Estimates for ideal, clean interfaces

| crystal | method | remark | ideal work of separation [J m-2] |
|---|---|---|---|
| P-62m Pd2Si(11-21) on Pm-3m LuMg(110) | estimated r²SCAN+rVV10 | - | 3.1 |
| cubic GaP (100) on top of rhombohedral NaLuS₂ (101̄4) | estimated r²SCAN+rVV10 | - | 0.9 |
| 1T-PtTe₂ (0001) on top of cubic PbF₂ (111) | estimated r²SCAN+rVV10 | this method failed a lab check: work of separation | 0.4 |
| P6/mmm YSi2(11-20) on P6322 Ni3N(0001) | estimated r²SCAN+rVV10 | - | 3.6 |
| R-3m Ba2PCl(0001) on R3m InSe(0001) | estimated r²SCAN+rVV10 | - | 0.2 |
| hexagonal Y₅Ge₃ (0001) on top of hexagonal WC (101̄0) | estimated r²SCAN+rVV10 | - | 2.9 |
| Pm-3m CuAu3(100) on P63/mmc Zn(10-10) | estimated r²SCAN+rVV10 | - | 2.4 |
| Cmc21 Zn2PN3(100) on P2/c GdTaO4(001) | estimated r²SCAN+rVV10 | - | 1.8 |
| cubic Ti₂C (111) on top of orthorhombic Mo₂C (101) | estimated r²SCAN+rVV10 | - | 4.9 |
| tetragonal NbP (001) on top of CaF2-type NiSi₂ (111) | estimated r²SCAN+rVV10 | - | 4.1 |
| hexagonal SrPd₅ (0001) on top of palmierite-type Sr₃V₂O₈ (0001) | estimated r²SCAN+rVV10 | this method failed a lab check: work of separation | 1.3 |
| rhombohedral NaErS₂ (101̄4) on top of chalcopyrite CaGeN₂ (001) | estimated r²SCAN+rVV10 | - | 1.2 |